Estimates for ideal, clean interfaces

fcc Pd(100) deposited on tetragonal ZrSiS(001) by ML-predicted r2SCAN+rVV10 => work of separation W_sep 2.14 J/m²
CsCl-type PrCd(111) deposited on bcc K(110) by ML-predicted r2SCAN+rVV10 => work of separation W_sep 0.74 J/m²
PbFCl-type NdSF(001) deposited on tetragonal MgAs₄(101) by ML-predicted r2SCAN+rVV10 => work of separation W_sep 0.65 J/m²
Fm-3m HfN(100) on P42/nmc ZrO2(100) by ML-predicted r2SCAN+rVV10 (remark: this method failed a lab check: work of separation) => work of separation W_sep 1.84 J/m²
Pa-3 PdSb2(110) on Fm-3m NiSi2(111) by ML-predicted r2SCAN+rVV10 => work of separation W_sep 1.7 J/m²
P-31c Ti3O(10-11) on Pm-3m YZn(110) by ML-predicted r2SCAN+rVV10 => work of separation W_sep 2.91 J/m²
I-42d CuGaSe2(110) on Amm2 BaTiO3(010) by ML-predicted r2SCAN+rVV10 => work of separation W_sep 1.06 J/m²
hexagonal MoS₂(0001) deposited on hexagonal AlN(0001)A by ML-predicted r2SCAN+rVV10 => work of separation W_sep 0.71 J/m²
orthorhombic ZrSi(111) deposited on orthorhombic GaO₂H(100) by ML-predicted r2SCAN+rVV10 (remark: this method failed a lab check: work of separation) => work of separation W_sep 0.75 J/m²
CuAu(101) on top of TiC(110) by ML-predicted r2SCAN+rVV10 (remark: this method has passed no lab check, and failed one on pairs that react) => work of separation W_sep 3.14 J/m²
orthorhombic PtSi(100) deposited on α-W(100) by ML-predicted r2SCAN+rVV10 => work of separation W_sep 4.8 J/m²
cubic Ir(110) deposited on orthorhombic TiSi(001) by ML-predicted r2SCAN+rVV10 => work of separation W_sep 4.71 J/m²
tetragonal PbTiO₃(100) deposited on rhombohedral KLaTe₂(01-12) by ML-predicted r2SCAN+rVV10 => work of separation W_sep 0.5 J/m²
orthorhombic BaCO₃(101) deposited on tetragonal SrWO₄(001) by ML-predicted r2SCAN+rVV10 => work of separation W_sep 0.71 J/m²
Sr(001) on top of PtCoO₂(11−20) by ML-predicted r2SCAN+rVV10 (remark: this method has passed no lab check, and failed one on pairs that react) => work of separation W_sep 2.56 J/m²
Im-3m W(100) on P4/nmm ZrS(001) by ML-predicted r2SCAN+rVV10 => work of separation W_sep 2.66 J/m²
fcc Co(100) deposited on CsCl-type SmRh(110) by ML-predicted r2SCAN+rVV10 => work of separation W_sep 3.28 J/m²
cubic Cs₂PtCl₆(111) deposited on rhombohedral MgPSe₃(0001) by ML-predicted r2SCAN+rVV10 => work of separation W_sep 0.21 J/m²
cubic Cs₂TeBr₆(111) deposited on trigonal CaZn₂P₂(0001) by ML-predicted r2SCAN+rVV10 => work of separation W_sep 0.37 J/m²
cubic MgAg(100) deposited on cubic PrN(100) by ML-predicted r2SCAN+rVV10 (remark: this method failed a lab check: work of separation) => work of separation W_sep 1.12 J/m²
monoclinic Ag₂SiS₃(10-1) deposited on cubic BP(111)B by ML-predicted r2SCAN+rVV10 => work of separation W_sep 0.92 J/m²
Na(110) on top of NiSi(111) by ML-predicted r2SCAN+rVV10 (remark: this method has passed no lab check, and failed one on pairs that react) => work of separation W_sep 1.46 J/m²
cubic HoTl(111) deposited on α-Ga(001) by ML-predicted r2SCAN+rVV10 => work of separation W_sep 2.08 J/m²
Pb(111) on BeO(10−10) (wurtzite structure) by ML-predicted r2SCAN+rVV10 (remark: this method failed a lab check: a work of adhesion's change between two substrates) => work of separation W_sep 0.4 J/m²
P-62m Pd2Si(0001) on I4/mcm CoSn2(100) by ML-predicted r2SCAN+rVV10 => work of separation W_sep 2.27 J/m²
tetragonal AlInAs₂(100) [zincblende (110)] deposited on cubic InAs(110) by ML-predicted r2SCAN+rVV10 => work of separation W_sep 1.59 J/m²
orthorhombic PtGeSe(010) deposited on cubic PbS(110) by ML-predicted r2SCAN+rVV10 => work of separation W_sep 0.5 J/m²
fluorite-type NiSi₂(110) deposited on hexagonal SrPd₅(0001) by ML-predicted r2SCAN+rVV10 => work of separation W_sep 3.63 J/m²
P4/mmm CuAu(110) on Pm-3m FeRh(110) by ML-predicted r2SCAN+rVV10 => work of separation W_sep 3.32 J/m²
Ca(001) on top of TaSi₂(0001) by ML-predicted r2SCAN+rVV10 (remark: this method has passed no lab check, and failed one on pairs that react) => work of separation W_sep 1.99 J/m²
trigonal CaMg₂As₂(10-11) deposited on tetragonal Ba₂CaWO₆(110) by ML-predicted r2SCAN+rVV10 => work of separation W_sep 1.09 J/m²
A15 Nb₃Au(100) deposited on cubic HfRu(100) by ML-predicted r2SCAN+rVV10 => work of separation W_sep 5.01 J/m²